Within ML-r2SCAN, MnGeO3 [R3c, no. 161] (temperature: 300) is found to have a lattice contribution to the thermal conductivity at 300 K (directional average, single isotope per element, r2SCAN + BTE) of 11.7 W/(m·K).
ZnAl2SeS3 [P1, no. 1] (at 300 kelvin) was studied in ML-r2SCAN, where its monoisotopic lattice thermal conductivity equals 12.2 W/(m·K).
Nb2SiS4 [P-1, no. 2] (temperature: 300) was studied in ML-r2SCAN+rVV10, where its lattice contribution to the thermal conductivity at 300 K (directional average, single isotope per element, r2SCAN + BTE) equals 29.0 W/(m·K).
Within ML-r2SCAN+rVV10, Al8Zn7SiP3N19 [Pnma] is found to have a lattice contribution to the thermal conductivity at 300 K (directional average, single isotope per element, r2SCAN + BTE) of 34 W/(m·K).
Within ML-r2SCAN, PtSn3O8 [Cmmm] (temperature: 300) is found to have a lattice contribution to the thermal conductivity at 300 K (directional average, single isotope per element, r2SCAN + BTE) of 39 W/(m·K).
Within ML-r2SCAN+rVV10, CsGdMgTe3 [Cmcm, no. 63] (at 300 kelvin) is found to have a monoisotopic lattice thermal conductivity of 1.05 W/(m·K).
Within ML-r2SCAN, Lu3LaN4 [R-3m, no. 166] (at 300 kelvin) is found to have a monoisotopic lattice thermal conductivity of 7.9 W/(m·K).
Within ML-r2SCAN+U, Ta7Fe7Si8O32 [P2, no. 3] (at 300 kelvin) is found to have a monoisotopic lattice thermal conductivity of 4.5 W/(m·K).
Within ML-r2SCAN+rVV10, SrMg8Cd3S12 [P1, no. 1] (at 300 kelvin) is found to have a monoisotopic lattice thermal conductivity of 4.1 W/(m·K).
Within ML-r2SCAN+rVV10, Sr2Ca2Te3Se [P1] is found to have a lattice contribution to the thermal conductivity at 300 K (directional average, single isotope per element, r2SCAN + BTE) of 3.9 W/(m·K).
Ga2SeS2 [I4_1md, no. 109] was studied in ML-r2SCAN+rVV10, where its lattice contribution to the thermal conductivity at 300 K (directional average, single isotope per element, r2SCAN + BTE) equals 4.6 W/(m·K).
Within ML-r2SCAN+rVV10, Al2AsSe2 [C2/m, no. 12] (at 300 kelvin) is found to have a monoisotopic lattice thermal conductivity of 8.6 W/(m·K).
Within ML-r2SCAN, MgHg2CdS4 [I-42m] (at 300 K) is found to have a monoisotopic lattice thermal conductivity of 1.02 W/(m·K).
CaB2S4 [Cc, no. 9] was studied in ML-r2SCAN, where its lattice contribution to the thermal conductivity at 300 K (directional average, single isotope per element, r2SCAN + BTE) equals 1.64 W/(m·K).
MgCd2Zn2Se5 [I-4m2] was studied in ML-r2SCAN, where its lattice contribution to the thermal conductivity at 300 K (directional average, single isotope per element, r2SCAN + BTE) equals 5.5 W/(m·K).
Mg2GaAs3O9 [P4/mmm] (at 300 K) was studied in ML-r2SCAN, where its monoisotopic lattice thermal conductivity equals 5.0 W/(m·K).
Within ML-r2SCAN, SrCaSn [Pnma] is found to have a lattice contribution to the thermal conductivity at 300 K (directional average, single isotope per element, r2SCAN + BTE) of 2.01 W/(m·K).
Ba3SiTe5 [I4/mcm, no. 140] (at 300 kelvin) was studied in ML-r2SCAN+rVV10, where its monoisotopic lattice thermal conductivity equals 0.48 W/(m·K).
ZnHfN2 [P3m1] (temperature: 300) was studied in ML-r2SCAN, where its lattice contribution to the thermal conductivity at 300 K (directional average, single isotope per element, r2SCAN + BTE) equals 9.0 W/(m·K).
LiZnGaSi3S3 [Pmc2_1, no. 26] (at 300 kelvin) was studied in ML-r2SCAN+rVV10, where its monoisotopic lattice thermal conductivity equals 10.7 W/(m·K).
BaNa2Mg5Bi2Te10 [I-4, no. 82] (at 300 kelvin) was studied in ML-r2SCAN+rVV10, where its monoisotopic lattice thermal conductivity equals 0.46 W/(m·K).
Within ML-r2SCAN, AlSb24As7S48 [Cm] (at 300 K) is found to have a monoisotopic lattice thermal conductivity of 0.73 W/(m·K).
Ag4CdP12 [P-4, no. 81] was studied in ML-r2SCAN, where its lattice contribution to the thermal conductivity at 300 K (directional average, single isotope per element, r2SCAN + BTE) equals 0.75 W/(m·K).
K2C6ON8 [Fddd, no. 70] (at 300 kelvin) was studied in ML-r2SCAN, where its monoisotopic lattice thermal conductivity equals 0.90 W/(m·K).
KCu2VS4 [Ama2, no. 40] was studied in ML-r2SCAN, where its lattice contribution to the thermal conductivity at 300 K (directional average, single isotope per element, r2SCAN + BTE) equals 0.63 W/(m·K).
Be2Hg3Se5 [F-43m, no. 216] (temperature: 300) was studied in ML-r2SCAN+rVV10, where its lattice contribution to the thermal conductivity at 300 K (directional average, single isotope per element, r2SCAN + BTE) equals 0.75 W/(m·K).
Within ML-r2SCAN, SrV2O6 [C2/m] is found to have a lattice contribution to the thermal conductivity at 300 K (directional average, single isotope per element, r2SCAN + BTE) of 3.04 W/(m·K).
Sc2SSe2 [Immm, no. 71] (at 300 kelvin) was studied in ML-r2SCAN+rVV10, where its monoisotopic lattice thermal conductivity equals 9.2 W/(m·K).
Within ML-r2SCAN, C22H28N2NiO10 [P-1, no. 2] (at 300 kelvin) is found to have a monoisotopic lattice thermal conductivity of 1.96 W/(m·K).
LiZn2AlO4 [I-42m, no. 121] was studied in ML-r2SCAN, where its lattice contribution to the thermal conductivity at 300 K (directional average, single isotope per element, r2SCAN + BTE) equals 24.5 W/(m·K).
AgAlS2 [Pmc2_1, no. 26] (at 300 kelvin) was studied in ML-r2SCAN+rVV10, where its monoisotopic lattice thermal conductivity equals 1.48 W/(m·K).
Within ML-r2SCAN, SbPO5 [P2_12_12_1, no. 19] is found to have a lattice contribution to the thermal conductivity at 300 K (directional average, single isotope per element, r2SCAN + BTE) of 6.1 W/(m·K).